Neural-network predictions for real and hypothetical materials

Pt$_{12}$Ge$_3$Sb in #123 was studied in ML-DFT-r2SCAN, where its bulk resistivity × electron mean free path equals 27.6 ×10⁻¹⁶ Ω m².